{"formula": "a-S71Sb21Nb8", "xc": "ML-r2SCAN with HSE06's shift", "remark": "a learned potential made the glass; this method failed a lab check", "estimated optical gap E_opt from Tauc extrapolation [eV]": 1.57}
{"formula": "a-Te60Se36Ge4", "xc": "ML-r2SCAN with HSE06's shift", "remark": "a learned potential made the glass; this method failed a lab check", "estimated optical gap E_opt from Tauc extrapolation [eV]": 0.66}
{"formula": "a-P2O5-Ta2O5-ZrO2 (molar ratio 52.7:29.1:18.2)", "xc": "ML-r2SCAN with HSE06's shift", "remark": "a learned potential made the glass; this method failed a lab check", "estimated optical gap E_opt from Tauc extrapolation [eV]": 4.95}
{"formula": "amorphous Si59Ti41 oxide", "xc": "ML-r2SCAN with HSE06's shift", "remark": "a learned potential made the glass; this method failed a lab check", "estimated optical gap E_opt from Tauc extrapolation [eV]": 4.65}
{"formula": "a-Al0.52Si0.48ON0.49", "xc": "ML-r2SCAN with HSE06's shift", "remark": "a learned potential made the glass; this method failed a lab check", "estimated optical gap E_opt from Tauc extrapolation [eV]": 5.29}
{"formula": "a-ZrO2-Ta2O5 (molar ratio 70.1:29.9)", "xc": "ML-r2SCAN with HSE06's shift", "remark": "a learned potential made the glass; this method failed a lab check", "estimated optical gap E_opt from Tauc extrapolation [eV]": 4.80}
{"formula": "a-Bi2O3-TeO2-HfO2 (molar ratio 56.2:29.7:14.1)", "xc": "ML-r2SCAN with HSE06's shift", "remark": "a learned potential made the glass; this method failed a lab check", "estimated optical gap E_opt from Tauc extrapolation [eV]": 3.30}
{"formula": "a-Sn0.6Ta0.21Zr0.19O1.31N0.53", "xc": "ML-r2SCAN with HSE06's shift", "remark": "a learned potential made the glass; this method failed a lab check", "estimated optical gap E_opt from Tauc extrapolation [eV]": 2.82}
{"formula": "a-B0.82Y0.18O0.16N0.89", "xc": "ML-r2SCAN with HSE06's shift", "remark": "a learned potential made the glass; this method failed a lab check", "estimated optical gap E_opt from Tauc extrapolation [eV]": 4.13}
{"formula": "a-Se66Ge23Al11", "xc": "ML-r2SCAN with HSE06's shift", "remark": "a learned potential made the glass; this method failed a lab check", "estimated optical gap E_opt from Tauc extrapolation [eV]": 1.69}
{"formula": "amorphous Si31La27Co28Zr14 oxide", "xc": "ML-r2SCAN with HSE06's shift", "remark": "a learned potential made the glass; this method failed a lab check", "estimated optical gap E_opt from Tauc extrapolation [eV]": 4.52}
{"formula": "amorphous As37Te63", "xc": "ML-r2SCAN with HSE06's shift", "remark": "a learned potential made the glass; this method failed a lab check", "estimated optical gap E_opt from Tauc extrapolation [eV]": 0.66}
{"formula": "a-Se71Ta21P8", "xc": "ML-r2SCAN with HSE06's shift", "remark": "a learned potential made the glass; this method failed a lab check", "estimated optical gap E_opt from Tauc extrapolation [eV]": 1.61}
{"formula": "a-Ge66Nb28As6", "xc": "ML-r2SCAN with HSE06's shift", "remark": "a learned potential made the glass; this method failed a lab check", "estimated optical gap E_opt from Tauc extrapolation [eV]": 1.73}
{"formula": "amorphous In25Sb13Se49Si13", "xc": "ML-r2SCAN with HSE06's shift", "remark": "a learned potential made the glass; this method failed a lab check", "estimated optical gap E_opt from Tauc extrapolation [eV]": 1.04}
{"formula": "amorphous Hf38Mg35Al16Co11 oxide", "xc": "ML-r2SCAN with HSE06's shift", "remark": "a learned potential made the glass; this method failed a lab check", "estimated optical gap E_opt from Tauc extrapolation [eV]": 4.74}
{"formula": "a-Se54Si29Te17", "xc": "ML-r2SCAN with HSE06's shift", "remark": "a learned potential made the glass; this method failed a lab check", "estimated optical gap E_opt from Tauc extrapolation [eV]": 1.78}
{"formula": "amorphous Sb25B20Se55", "xc": "ML-r2SCAN with HSE06's shift", "remark": "a learned potential made the glass; this method failed a lab check", "estimated optical gap E_opt from Tauc extrapolation [eV]": 1.56}
{"formula": "a-Si0.92Al0.08O0.28N1.12", "xc": "ML-r2SCAN with HSE06's shift", "remark": "a learned potential made the glass; this method failed a lab check", "estimated optical gap E_opt from Tauc extrapolation [eV]": 4.78}
{"formula": "amorphous Hf62Sr22Ti16 oxide", "xc": "ML-r2SCAN with HSE06's shift", "remark": "a learned potential made the glass; this method failed a lab check", "estimated optical gap E_opt from Tauc extrapolation [eV]": 4.55}
{"formula": "amorphous Ti33Si33Pb20Te14 oxide", "xc": "ML-r2SCAN with HSE06's shift", "remark": "a learned potential made the glass; this method failed a lab check", "estimated optical gap E_opt from Tauc extrapolation [eV]": 3.98}
{"formula": "a-La87Se7P6", "xc": "ML-r2SCAN with HSE06's shift", "remark": "a learned potential made the glass; this method failed a lab check", "estimated optical gap E_opt from Tauc extrapolation [eV]": 2.28}
{"formula": "amorphous Ta64Nb15Hf12Ge9 oxide", "xc": "ML-r2SCAN with HSE06's shift", "remark": "a learned potential made the glass; this method failed a lab check", "estimated optical gap E_opt from Tauc extrapolation [eV]": 4.54}
{"formula": "amorphous La43Cu41Zr16 oxide", "xc": "ML-r2SCAN with HSE06's shift", "remark": "a learned potential made the glass; this method failed a lab check", "estimated optical gap E_opt from Tauc extrapolation [eV]": 4.00}
{"formula": "amorphous Zr62Al32Hf6 oxide", "xc": "ML-r2SCAN with HSE06's shift", "remark": "a learned potential made the glass; this method failed a lab check", "estimated optical gap E_opt from Tauc extrapolation [eV]": 5.27}
{"formula": "a-Te49S23Sb18Se10", "xc": "ML-r2SCAN with HSE06's shift", "remark": "a learned potential made the glass; this method failed a lab check", "estimated optical gap E_opt from Tauc extrapolation [eV]": 0.71}
{"formula": "amorphous Zr43Te40Ti17 oxide", "xc": "ML-r2SCAN with HSE06's shift", "remark": "a learned potential made the glass; this method failed a lab check", "estimated optical gap E_opt from Tauc extrapolation [eV]": 3.87}
{"formula": "a-TiO2-P2O5 (molar ratio 67.5:32.5)", "xc": "ML-r2SCAN with HSE06's shift", "remark": "a learned potential made the glass; this method failed a lab check", "estimated optical gap E_opt from Tauc extrapolation [eV]": 4.19}
{"formula": "a-ZrO2-La2O3-Ta2O5-HfO2 (molar ratio 72.2:10.7:7.7:9.5)", "xc": "ML-r2SCAN with HSE06's shift", "remark": "a learned potential made the glass; this method failed a lab check", "estimated optical gap E_opt from Tauc extrapolation [eV]": 5.05}
{"formula": "a-Si0.72B0.28O1.7N0.11", "xc": "ML-r2SCAN with HSE06's shift", "remark": "a learned potential made the glass; this method failed a lab check", "estimated optical gap E_opt from Tauc extrapolation [eV]": 6.97}
{"formula": "amorphous Zr67Ta30Ti3 oxide", "xc": "ML-r2SCAN with HSE06's shift", "remark": "a learned potential made the glass; this method failed a lab check", "estimated optical gap E_opt from Tauc extrapolation [eV]": 4.76}
{"formula": "a-TeO2-Nb2O5-HfO2 (molar ratio 78:9.9:12.1)", "xc": "ML-r2SCAN with HSE06's shift", "remark": "a learned potential made the glass; this method failed a lab check", "estimated optical gap E_opt from Tauc extrapolation [eV]": 3.63}